Rough figures, taken from calculations and perturbed at random

approximate HSE06 run on monoclinic HfO2 (P21/c), C_O-V_O pair (remark: C_O–v_O(+8) may not be converged; the host may rearrange around C_O(+6); C_O(+6) may not be converged) finished: pair binding energy (C_O(+6) + v_O(+2) → C_O–v_O(+8)) = -2.53 eV
approximate HSE06 run on zinc-blende GaAs, Ga_As-Ga_As complex finished: binding energy of the pair in charge state 0 = 0.6 eV
approximate HSE06 run on β-Ga2O3, Li at a Ga site beside F on the O site finished: binding energy at E_F = mid-gap = 1.67 eV
approximate HSE06 run on diamond, Al_C-Sn_C pair finished: stabilization energy of the pair in Al_C(+1) + Sn_C(0) → Al_C–Sn_C(+1) = 3.55 eV
approximate HSE06 run on low quartz (SiO2), Al on Si's site next to Ga on Si's site (remark: the host may rearrange around Al_Si–Ga_Si(+1)) finished: charge-conserving binding energy for Al_Si(+1) + Ga_Si(0) → Al_Si–Ga_Si(+1) = 1.23 eV
approximate HSE06 run on wurtzite GaN, Cd substituting for Ga paired with P replacing a N atom (remark: Cd_Ga–P_N(+5) can rearrange into a lower defect; Cd_Ga–P_N(+5) may not be converged; Cd_Ga–P_N can rearrange into a lower defect) finished: defect-pair binding energy for Cd_Ga(+1) + P_N(+1) + 3 h⁺ → Cd_Ga–P_N(+5) = 3.18 eV
approximate HSE06 run on hexagonal La2O3 (P-3m1), Al on La's site next to interstitial O finished: binding energy for Al_La(0) + O_i(-2) → Al_La–O_i(-2) = 0.94 eV
approximate HSE06 run on theta-Al2O3, first-neighbour pair formed by Si substituting for Al and a single Hf atom replacing Al finished: binding energy (positive if they attract) (Hf_Al(-1) + Si_Al(-1) → Hf_Al–Si_Al(-2)) = 1.46 eV
approximate HSE06 run on 3C-SiC (F-43m), B_C-N_C complex finished: binding energy (positive if they attract) (B_C(-1) + N_C(+1) → B_C–N_C(0)) = 0.75 eV
approximate HSE06 run on bixbyite In2O3 (Ia-3), C_O substitutional defect and a single Mo atom replacing In on neighbouring sites (remark: the host may rearrange around C_O–Mo_In(+8); C_O–Mo_In(+8) may not be converged; C_O(+5) may not be converged; a level of C_O–Mo_In may be missing) finished: complex binding energy for total charge +8 = -4.53 eV
approximate HSE06 run on cubic BN, Be_B-Si_B complex finished: binding energy (attraction positive) for Be_B(-1) + Si_B(+1) → Be_B–Si_B(0) = 0.97 eV
approximate HSE06 run on tetragonal SrTiO3, Sc on Ti's site next to interstitial H (remark: sensitive to the host's soft mode; the perfect host can distort, which the reference lacks) finished: charge-neutral pair binding energy = 3.17 eV